Thanks — so cubic TaNiSn (F-43m) has an ML-estimated phonon thermal conductivity of 8.3 W/(m K), right?

Thanks — so Mn5W3I6O26 has an ML-estimated high-frequency dielectric constant of 3.64, right?

Thanks — so MnGaCu2 has an ML-estimated elastic constant c12 of 96 GPa, right?

Thanks — so Co2PAu has an ML-estimated heat of formation of -0.25 eV/atom, right?